Predictions of a model fitted to DFT for materials that may not exist (not simulated directly).

* Cu$_{3}$SF$_{5}$ [P1, #1]: ML-r²SCAN bare plasma frequency ω$_{pl}$ 0.85 eV
* amorphous hafnium zirconium oxynitride (Hf$_{0.81}$Zr$_{0.19}$O$_{0.8}$N$_{0.8}$): ML-r²SCAN+rVV10 (remark: a learned potential made the glass) mass density 9.27 g/cm3
* NiScTeO$_{6}$ [P4$_{2}$nm, #102], neutral Te vacancy (VTe), Te-rich chemical potentials: ML-r²SCAN+U defect formation energy 9.11 eV
* LiMg$_{6}$ScO$_{8}$ [P4/mmm, #123]: ML-r²SCAN electron effective mass 0.71 mₑ
* amorphous Mo$_{0.59}$Fe$_{0.41}$: ML-r²SCAN (remark: a learned potential made the glass) formation energy per atom (E$_{form}$) 0.32 eV atom⁻¹
* Li$_{2}$Ga$_{2}$SiS$_{6}$ [P4/nmm, #129]: ML-r²SCAN shear elastic modulus 16.0 GPa
* Sr$_{2}$PSn$_{3}$Ni$_{4}$ [P$\bar{4}$m2, #115]: ML-r²SCAN bare plasma frequency ω$_{pl}$ 4.19 eV
* MgNi$_{6}$As$_{2}$P$_{2}$ [Amm2, #38]: ML-r²SCAN bulk modulus B$_{0}$ 153 GPa
* LiAlGe$_{6}$ [P$\bar{1}$, #2], (2$\bar{1}$1)-oriented surface: ML-r²SCAN+rVV10 surface energy γ 1.12 J m-2
* SrAl$_{4}$O$_{7}$ [C2/c, #15], Sr vacancy (V$_{Sr}$) diffusion, ion charge: 2, path: the easiest: ML-HSE06 on a learned potential's paths activation barrier for hopping 3.01 eV
* Mg$_{2}$Se$_{2}$S [Pmmn, #59], (001)-oriented surface: ML-r²SCAN+rVV10 VBM depth below vacuum 5.69 eV
* SrSnO3 [C2], (20-1) surface: ML-r²SCAN VBM depth below vacuum 5.02 eV
* Mg$_{2}$Si(110) on an YScS$_{3}$(100) [Pnma] substrate: ML-r²SCAN+rVV10 with HSE06 band edges valence band offset (Mg$_{2}$Si relative to YScS$_{3}$) 1.99 eV
* Ni$_{3}$GeAl$_{4}$O$_{10}$ [Pca2$_{1}$, #29]: ML-r²SCAN+U electron effective mass 6.6 mₑ
* CaSnO$_{3}$ [R$\bar{3}$m, #166], (01$\bar{1}$5)-oriented surface: ML-RPBE ΔE_N (RPBE) 2.02 eV
* TiBi$_{2}$Ge [P4/mmm, #123], (111)-oriented surface: ML-r²SCAN NH$_{3}$ adsorption energy using the regularized-restored SCAN (r²SCAN) functional -0.80 eV